These calculated values have been blurred a little, so none is exact

1. zinc blende gallium(III) arsenide in No. 216, Cu–Ga defect pair (CuGa–GaAs): approximate HSE06 (remark: Cu_Ga–Ga_As can rearrange into a lower defect) E<sub>bind</sub> for E<sub>F</sub> = E<sub>v</sub> + E<sub>g</sub>/2 (isolated defects minus complex) 1.1 eV